Surrogate-model predictions for materials that may not exist.

Crystal	Method	Remark	Effective work function [eV]
crystalline Ti3Mo on amorphous HfO2	ML-r²SCAN	a learned potential made the glass; this method failed a lab check	3.64
amorphous SiO2–Re3Fe interface	ML-r²SCAN	a learned potential made the glass; this method failed a lab check	4.32